Machine-learning estimates, not calculations

niobium-tin(100) (Pm-3n) grown on LuPd(100) (Pm-3m) was studied in ML-estimated r2SCAN+rVV10, where its work of separation equals 3.2 J/m².

Within ML-estimated r2SCAN+rVV10, antimony(0001) (R-3m) grown on palladium silicide (0001) (P-62m) is found to have a work of separation of 1.25 J/m².

MgPd(100) (Pm-3m) grown on CZTSe(100) (I-4) was studied in ML-estimated r2SCAN+rVV10 (remark: this method failed a lab check: work of separation), where its work of separation equals 1.7 J/m².

Within ML-estimated r2SCAN+rVV10, Ti2GaC(0001) (P6_3/mmc) grown on magnesium silicon nitride (010) (Pna2_1) (remark: this method failed a lab check: work of separation) is found to have a work of separation of 3.17 J/m².

YbPd(111) (Pm-3m) grown on dysprosium dihydride (111) (Fm-3m) was studied in ML-estimated r2SCAN+rVV10, where its work of separation equals 1.7 J/m².

Within ML-estimated r2SCAN+rVV10, barium titanate (110) (P4mm) grown on thallium hexachloroplatinate (110) (Fm-3m) is found to have a work of separation of 0.39 J/m².

molybdenum trioxide (100) (Pnma) grown on lithium telluride (110) (Fm-3m) was studied in ML-estimated r2SCAN+rVV10, where its work of separation equals 0.51 J/m².

technetium(10-11) (P6_3/mmc) grown on YCuS2(100) (Pnma) was studied in ML-estimated r2SCAN+rVV10 (remark: this method failed a lab check: work of separation), where its work of separation equals 2.07 J/m².

barium hydride chloride (001) (P4/nmm) grown on SrAu2O4(112) (I4_1/a) was studied in ML-estimated r2SCAN+rVV10, where its work of separation equals 0.62 J/m².

chromium(100) (Im-3m) grown on MgAu(100) (Pm-3m) was studied in ML-estimated r2SCAN+rVV10, where its work of separation equals 2.65 J/m².

Within ML-estimated r2SCAN+rVV10, TiW(100) (Fd-3m) [bcc (100)] grown on dizirconium silicide (001) (I4/mcm) is found to have a work of separation of 4.41 J/m².

copper tantalum selenide (110) (P-43m) grown on zinc chromite (110) (Fd-3m) was studied in ML-estimated r2SCAN+rVV10, where its work of separation equals 1.31 J/m².

Within ML-estimated r2SCAN+rVV10, P-3m1 CaMg2As2(0001) on R-3m MgAl2Se4(0001) is found to have a work of separation of 0.27 J/m².

neodymium hexaboride (111) (Pm-3m) grown on iridium(110) (Fm-3m) was studied in ML-estimated r2SCAN+rVV10, where its work of separation equals 3.51 J/m².

Within ML-estimated r2SCAN+rVV10, hafnium oxide (001) (tetragonal zirconia type) with a platinum(001) overlayer (remark: this method failed a lab check: a work of adhesion's change between two substrates) is found to have a work of separation of 1.32 J/m².

boron nitride (0001) (P6_3/mmc) grown on copper(I) iodide (111)B (F-43m) was studied in ML-estimated r2SCAN+rVV10, where its work of separation equals 0.26 J/m².

P6/mmm ZrB2(0001) on Pnma SrRuO3(100) was studied in ML-estimated r2SCAN+rVV10, where its work of separation equals 4.03 J/m².

praseodymium scandate (100) (Pnma) grown on Rb2PtC2(10-10) (P-3m1) was studied in ML-estimated r2SCAN+rVV10, where its work of separation equals 0.32 J/m².

lithiophosphate-structured lithium phosphate (010) with a niobium(110) overlayer was studied in ML-estimated r2SCAN+rVV10 (remark: this method failed a lab check: a work of adhesion's change between two substrates), where its work of separation equals 0.74 J/m².

Within ML-estimated r2SCAN+rVV10, K(110) on AlF3(11−20) (rhombohedral trifluoride structure) (remark: this method failed a lab check: a work of adhesion's change between two substrates) is found to have a work of separation of 0.58 J/m².

molybdenum(110) (Im-3m) grown on aluminum diboride (10-11) (P6/mmm) was studied in ML-estimated r2SCAN+rVV10, where its work of separation equals 4.13 J/m².

Within ML-estimated r2SCAN+rVV10, molybdenum(110) (Im-3m) grown on Mo3Ga(110) (Pm-3n) is found to have a work of separation of 5 J/m².

Within ML-estimated r2SCAN+rVV10, ruthenium(10-11) (P6_3/mmc) grown on zirconium(0001) (P6_3/mmc) is found to have a work of separation of 5.58 J/m².

Fm-3m HfN(100) on P42/mnm ZnF2(110) was studied in ML-estimated r2SCAN+rVV10 (remark: this method failed a lab check: work of separation), where its work of separation equals 1.71 J/m².

Within ML-estimated r2SCAN+rVV10, Cr5B3(112) (I4/mcm) grown on lanthanum(0001) (P6_3/mmc) is found to have a work of separation of 3.43 J/m².

P42/mnm IrO2(101) on F-43m NbFeSb(110) was studied in ML-estimated r2SCAN+rVV10 (remark: this method failed a lab check: work of separation), where its work of separation equals 3.46 J/m².

Within ML-estimated r2SCAN+rVV10, silica(111) (α-cristobalite type) with an aluminum(001) overlayer (remark: this method failed a lab check: a work of adhesion's change between two substrates) is found to have a work of separation of 0.74 J/m².

Within ML-estimated r2SCAN+rVV10, rock salt-structured calcium oxide (001) with a hafnium(0001) overlayer (remark: this method failed a lab check: a work of adhesion's change between two substrates) is found to have a work of separation of 1.03 J/m².

R-3m Pt2Te3(0001) on R-3m B6As(0001) was studied in ML-estimated r2SCAN+rVV10 (remark: this method failed a lab check: work of separation), where its work of separation equals 1.26 J/m².

Within ML-estimated r2SCAN+rVV10, Be(0001) on TaN(10−10) (tungsten carbide structure) (remark: this method has passed no lab check, and failed one on pairs that react) is found to have a work of separation of 1.91 J/m².

Within ML-estimated r2SCAN+rVV10, lanthanum antimonide (100) (Fm-3m) grown on scandium monosulfide (100) (Fm-3m) is found to have a work of separation of 0.67 J/m².

ThIr5(10-10) (P6/mmm) grown on niobium nitride (100) (Fm-3m) was studied in ML-estimated r2SCAN+rVV10, where its work of separation equals 3.37 J/m².